| formula | symmetry | case | theory | diffusion energy barrier [eV] |
|---|---|---|---|---|
| Mn3Al5Cu10Ni14 | C2/m | V_Ni migration, path: the easiest | ML-r2SCAN on a learned potential's paths | 1.30 |
| Li4P3NbO12 | R3 | lithium diffusing interstitially, ion charge: 1, path: the easiest | ML-HSE06 on a learned potential's paths | 0.48 |
| ordered Hg0.125Zn0.875Te | F-43m | V_Zn migration, ion charge: 2, path: the easiest | ML-HSE06 on a learned potential's paths | 1.31 |
| magnesium silicon phosphide | I-42d | V_Mg migration, ion charge: 2, path: the easiest | ML-HSE06 on a learned potential's paths | 0.52 |
| La2Bi4S4O5 | Pnnm | O migration by the vacancy mechanism, charge: -2, path: the easiest | ML-r2SCAN on a learned potential's paths | 0.46 |
| Sr5Be3Sn2As8 | P2 | tin diffusing interstitially, ion charge: 1, path: the easiest | ML-HSE06 on a learned potential's paths | 0.47 |
| BaBi4W2O12 | Fd-3m | V_O migration, path: the easiest | ML-r2SCAN on a learned potential's paths | 0.88 |
| NaIrTe2 | I-42d | V_Na migration, path: the easiest | ML-r2SCAN on a learned potential's paths | 0.53 |
| ZrSc2AlGe2 | Cmcm | Ge migration by the vacancy mechanism, path: the easiest | ML-r2SCAN on a learned potential's paths | 1.26 |
| CdGa2SiAs4 | I-42m | arsenic diffusing interstitially, path: the easiest | ML-r2SCAN+rVV10 on a learned potential's paths | 0.49 |
| NiRh4 | I4/m | V_Rh migration, path: the easiest | ML-r2SCAN on a learned potential's paths | 1.53 |
| Ti2V9Se16 | I41md | v_V migration, path: the easiest | ML-r2SCAN+rVV10 on a learned potential's paths | 1.49 |
| InRhVO6 | Pmmn | v_O migration, path: the easiest | ML-r2SCAN on a learned potential's paths | 0.83 |
| gallium niobate | P2/c | V_Ga migration, ion charge: 3, path: the easiest | ML-r2SCAN on a learned potential's paths | 2.19 |
| Ti3Ta4C7 | R3 | V_C migration, path: the easiest | ML-r2SCAN on a learned potential's paths | 3.97 |
| Ti3Si | Pm-3n | Ti migration by the vacancy mechanism, path: the easiest | ML-r2SCAN on a learned potential's paths | 0.41 |